Values estimated by a neural network for known or invented materials

ML-r2SCAN+rVV10 run on Pu2C3-type Y2C3(100)/MgCu(100) [Pm-3m] stack finished: shortest film–substrate distance = 2.0 Å
ML-DFT (r2SCAN) run on In2Ca in Fd-3m finished: unscreened Drude ħω_p = 5.4 eV
ML-DFT (r2SCAN) run on CoCaN in P42/mmc finished: B = 99 GPa
ML-DFT (r2SCAN) run on Y3Ga4Si2Ag3Rh3 in P4mm finished: Debye temperature = 319 K